Crystal & Symmetry & Functional & e⁻ polaron eff. mass [m_e] \\
\hline
LiInGa2Cu2Te2Se4 & C2, #5 & ML-r2SCAN meta-GGA & 0.119 \\
NaMgF3 & Pnma & ML-r2SCAN meta-GGA & 1.65 \\
Ba9As4P2O24 & P21/c, #14 & ML-r2SCAN meta-GGA & 1.34 \\
Ca3Hf2Sc2SnO12 & P21/m & ML-r2SCAN meta-GGA & 1.57 \\
Li2Er2Mg2PbS4O4 & I-42m, #121 & ML-r²SCAN+rVV10 and r²SCAN & 0.55 \\
LiLaP4O12 & Fdd2, #43 & ML-r2SCAN meta-GGA & 11.9 \\
GaC3H7S2 & P-1, #2 & ML-r²SCAN+rVV10 and r²SCAN & 1.85 \\
Sr6Ca5Mg9C5N20 & I41/a & ML-r2SCAN meta-GGA & 0.92 \\
TlTmSe2 & Cmmm, #65 & ML-r²SCAN+rVV10 and r²SCAN & 0.95 \\
RbSiS3 & P21/c, #14 & ML-r2SCAN meta-GGA & 4.1 \\
HYP4O12 & C2/c, #15 & ML-r2SCAN meta-GGA & 0.89 \\
MgHfPd2Sb2 & P-1, #2 & ML-r2SCAN meta-GGA & 0.57 \\
Ba3NbCoH2O7 & P-1, #2 & ML-r²SCAN+U & 5.7 \\
CaTiO3 & Imma, #74 & ML-r2SCAN meta-GGA & 1.33 \\
Ag2AlBS4 & I-4, #82 & ML-r²SCAN+rVV10 and r²SCAN & 0.270 \\
Zn2TeS & I-42d & ML-r²SCAN+rVV10 and r²SCAN & 0.158 \\
Sr5Gd2TaTiO12 & P-1 & ML-r2SCAN meta-GGA & 2.32 \\
PtAs2 & P21/c & ML-r2SCAN meta-GGA & 0.177 \\
InAl2N3 & Cc, #9 & ML-r2SCAN meta-GGA & 0.275 \\
Mn3Cu3P2S8 & P1, #1 & ML-r2SCAN meta-GGA & 1.97 \\
SrYAgSe3 & Cmcm & ML-r²SCAN+rVV10 and r²SCAN & 1.02 \\
Sr2YTaO6 & Fm-3m, #225 & ML-r2SCAN meta-GGA & 1.59 \\
Ag3SbSe4 & Pmn21, #31 & ML-r²SCAN+rVV10 and r²SCAN & 0.078 \\
SrCuH3 & Cmc21, #36 & ML-r2SCAN meta-GGA & 0.95 \\
BaLa2ZnO5 & I4/mcm & ML-r2SCAN meta-GGA & 1.65 \\
CaAg2O4 & I41/a, #88 & ML-r2SCAN meta-GGA & 2.82 \\
LiAlCl4 & I-4, #82 & ML-r²SCAN+rVV10 and r²SCAN & 0.82 \\
InAl2BiSb2 & Imm2, #44 & ML-r²SCAN+rVV10 and r²SCAN & 0.056 \\
Sr6YBi3O12 & I4/mmm, #139 & ML-r2SCAN meta-GGA & 0.85 \\
LuAl(BO3)2 & C2, #5 & ML-r2SCAN meta-GGA & 1.59 \\
Rb2Ba2Sr2Ta3Nb3O20 & P-1, #2 & ML-r2SCAN meta-GGA & 2.17 \\
Ca2GdAg5S6 & C2/m, #12 & ML-r2SCAN meta-GGA & 0.60 \\